ML estimates for materials that may not exist:

formula & theory & remark & ΔEc (HgTe relative to CdSe) [eV] \\
\hline
CdSe/HgTe grown on InP(001) & ML-HSE06+SOC & this method failed a lab check & -0.13 \\